Formula, Symmetry, Functional, Maximum ω_LO(Γ) [cm-1]
LiF, "Fm-3m, no. 225", ML-r2SCAN meta-GGA, 629
ZnFeS2, "R3m, no. 160", ML-r²SCAN+rVV10, 361
GaNaSe2, "I-42d, no. 122", ML-r2SCAN meta-GGA, 280
BaNaAsO4, "Pnma, no. 62", ML-r2SCAN meta-GGA, 871
GaBO3, "Cc, no. 9", ML-r²SCAN+rVV10, 1415
RhKF6, "R-3, no. 148", ML-r2SCAN meta-GGA, 682
Tb2O2S, P-3m1, ML-r2SCAN meta-GGA, 554
Sn3Li16O20, "I4_1/amd, no. 141", ML-r2SCAN meta-GGA, 808
V4Ti2Ba7O21, "R-3m, no. 166", ML-r2SCAN meta-GGA, 944
TiBa2O4, "Pnma, no. 62", ML-r²SCAN+rVV10, 828
BaSb2O6, "Cmcm, no. 63", ML-r2SCAN meta-GGA, 788
GaInBa2S5, "Cmc2_1, no. 36", ML-r²SCAN+rVV10, 393